Calculated results with some random noise added

Within approximate HSE06, a hydrogen interstitial beside lanthanum replacing a zirconium atom in Hf0.5Zr0.5O2 in hafnia's polar orthorhombic form, with Hf and Zr in alternate (001) planes (remark: the host may rearrange around La_Zr–H_i(+2); the host may rearrange around La_Zr(+1)) is found to have an energy lowering upon pairing, La_Zr(+1) + H_i(+1) → La_Zr–H_i(+2) of -0.09 eV. Mg occupying one Ga site with the O_P substitutional defect as its nearest neighbour in zinc-blende GaP was studied in approximate HSE06, where its binding energy (positive if they attract) (Mg_Ga(-1) + O_P(0) → Mg_Ga–O_P(-1)) equals 1.04 eV. A nearest-neighbor pair of the nitrogen vacancy and a Ge_Al substitution in wurtzite AlN was studied in approximate HSE06, where its binding energy of the pair in charge state +3 equals -1 eV. Within approximate HSE06, the Zn_Ga substitutional defect immediately neighbouring the N_O substitutional defect in β-Ga2O3 in C2/m is found to have a pair binding energy (N_O(+4) + Zn_Ga(-1) → N_O–Zn_Ga(+3)) of 1.75 eV. A F interstitial beside Zn in place of one Ga atom in wurtzite GaN was studied in approximate HSE06 (remark: Zn_Ga–F_i can rearrange into a lower defect; F_i can rearrange into a lower defect), where its energy released by the reaction Zn_Ga(-1) + F_i(+1) → Zn_Ga–F_i(0) equals 1.09 eV. Within approximate HSE06, La on Hf's site next to a vacancy of O in hafnon, HfSiO4 is found to have a depth of the +1/-1 level below the CBM of 3.17 eV. Within approximate r2SCAN, interstitially diffusing N in the +3 charge state in HfO2 in P21/c (monoclinic) is found to have a diffusion barrier (within the (1 0 0) plane) of 1.77 eV. Pt atom at an interstitial site [0] in Al2O3 in C2/m (θ-phase) was studied in approximate HSE06, where its diffusion barrier (along [0 1 0]) equals 1.07 eV. Substitutional Ti on the Si sublattice next to interstitial C in 4H-SiC was studied in approximate HSE06, where its binding energy in the neutral charge state equals 1.31 eV. Within approximate HSE06, the Sn_In substitutional defect as a nearest neighbour of Si on the In sublattice in bixbyite In2O3 is found to have a complex binding energy, Si_In(+1) + Sn_In(+1) → Si_In–Sn_In(+2) of 0.06 eV. Scandium at a zirconium site paired with a Sc_Zr substitution in monoclinic ZrO2 in P21/c was studied in approximate HSE06, where its 0/-2 ionization level above the VBM equals 0.69 eV. A V_Si vacancy beside an Al_Si substitution in diamond cubic Si in Fd-3m was studied in approximate HSE06, where its E(-1/-2) − E_VBM equals 0.87 eV. Within approximate HSE06, the P-on-In substitution next to Be on the In sublattice in ZB InP is found to have a transition level above valence band (0/-1) of 1.35 eV. Within approximate HSE06, a complex of F on the O sublattice and the O vacancy at nearest-neighbour separation in wurtzite BeO is found to have a +1/0 level relative to the VBM of 7.27 eV. Mo_int [+3] in Y3Al5O12 in Ia-3d (garnet, unpaired electrons: 3) was studied in approximate r2SCAN, where its migration barrier (in all three dimensions) equals 1.72 eV. A complex of Br at a Te site and a Cd vacancy in zinc-blende CdTe in F-43m was studied in approximate HSE06, where its (+1/-1) level measured from the valence band maximum equals 0.42 eV. O vacancy in orthorhombic Si2N2O was studied in approximate HSE06, where its transition level above valence band (-1/-2) equals 6.11 eV. The first-neighbour pair formed by F substituting for O and C on the Si sublattice in α-quartz SiO2 was studied in approximate HSE06, where its pair binding energy (C_Si(0) + F_O(-1) → C_Si–F_O(-1)) equals 1.06 eV. Within approximate HSE06, migration of interstitial Mn in BAs in F-43m (zinc-blende, charge +1, unpaired electrons: 4) is found to have an energy barrier for diffusion (excluding formation) (in all three dimensions) of 1.3 eV. Within approximate r2SCAN, Ar_int carrying total charge 0 in germanium is found to have a migration barrier (in all three dimensions) of 0.93 eV. As on Ga's site next to Be on Ga's site in zinc-blende GaAs was studied in approximate HSE06, where its transition level above valence band (+1/0) equals 1.46 eV. Within approximate HSE06, a complex of a single F atom replacing O and the Na-on-Zn substitution at nearest-neighbour separation in B4 ZnO (remark: a level of Na_Zn may be missing) is found to have a charge-conserving binding energy for F_O(+1) + Na_Zn(-1) → F_O–Na_Zn(0) of 0.52 eV. Within approximate HSE06, a F_i interstitial in crystalline InGaZnO4, with Ga and Zn ordered in rows (remark: F_i can rearrange into a lower defect) is found to have a 0/-1 thermodynamic level (from VBM) of 0.82 eV. Substitutional O on the S sublattice next to a H interstitial in 2H-WS2 in P63/mmc was studied in approximate HSE06, where its binding energy (attraction positive) for O_S(0) + H_i(0) → O_S–H_i(0) equals 0.66 eV.